Approximate values from a learned model (not calculations):

monoclinic Rh2VO3(PO4) in Cm by ML-r2SCAN+U and HSE06 -> largest longitudinal d 8.1 pC/N
rhombohedral Ni3WO6 in R3 by ML-r2SCAN+U and HSE06 -> largest longitudinal d 8.4 pC/N
Ga3AsS3 in P63mc by ML-r2SCAN+rVV10 and r2SCAN -> largest longitudinal d 2.7 pC/N
orthorhombic Ba3Mg5Mn5S13 in Ama2 by ML-DFT-r2SCAN -> largest longitudinal d 6.3 pC/N
triclinic Mg3Ta8V4O25 in P1 by ML-r2SCAN+U and HSE06 -> largest longitudinal d 3.9 pC/N
rhombohedral Ba3Y4O9 in R32 by ML-DFT-r2SCAN -> largest longitudinal d 0.7 pC/N
orthorhombic GaBiS3 in Pna2_1 by ML-DFT-r2SCAN -> largest longitudinal d 14.0 pC/N
monoclinic Ca2BiSbO6 in Pc by ML-DFT-r2SCAN -> largest longitudinal d 7.3 pC/N
cubic ordered Cd0.75Zn0.25Te in P-43m by ML-r2SCAN+rVV10 and r2SCAN -> largest longitudinal d 1.6 pC/N
orthorhombic K2Be2Si2O7 in Pnn2 by ML-DFT-r2SCAN -> largest longitudinal d 0.9 pC/N
rhombohedral ZnHf(SO4)3 in R3c by ML-r2SCAN+U and HSE06 -> largest longitudinal d 2.7 pC/N
Mg2CdS3 in Fdd2 by ML-DFT-r2SCAN -> largest longitudinal d 6.4 pC/N
triclinic ZnAl2Te3S in P1 by ML-r2SCAN+rVV10 and r2SCAN -> largest longitudinal d 2.1 pC/N
Lu2ScMo2WO11 in Pnc2 by ML-r2SCAN+U and HSE06 -> largest longitudinal d 1.8 pC/N
Ti4Ge7TcF32 in Pm by ML-DFT-r2SCAN -> largest longitudinal d 13.1 pC/N
triclinic ZnInAlTe2S2 in P1 by ML-r2SCAN+rVV10 and r2SCAN -> largest longitudinal d 4.2 pC/N
hexagonal Gd3NiGaS7 in P6_3 by ML-r2SCAN and HSE06 -> largest longitudinal d 12.0 pC/N
tetragonal ordered LiTa0.5Nb0.5O3 in P4mm by ML-DFT-r2SCAN -> largest longitudinal d 24.7 pC/N
monoclinic TlTaOBr4 in C2 by ML-r2SCAN+rVV10 and r2SCAN -> largest longitudinal d 19.6 pC/N
RaNbO2N in P4mm by ML-DFT-r2SCAN -> largest longitudinal d 65.1 pC/N
monoclinic KYMgWO6 in P2_1 by ML-r2SCAN and HSE06 -> largest longitudinal d 3.5 pC/N
rhombohedral RbZn2(BO3)Br2 in R32 by ML-DFT-r2SCAN -> largest longitudinal d 2.4 pC/N
RbTi3O(AsO4)(As2O7)2 in Cm by ML-DFT-r2SCAN -> largest longitudinal d 5.1 pC/N
Ba2Al2Si2GeO11 in P1 by ML-DFT-r2SCAN -> largest longitudinal d 7.4 pC/N